compound	space group	method	result
TaV4Ru5	P4/mmm	ML-r2SCAN	volume 13.8 Å³/atom
orthorhombic YMoO4	Cmcm	ML-r2SCAN+U	log moment slope with log volume 0.17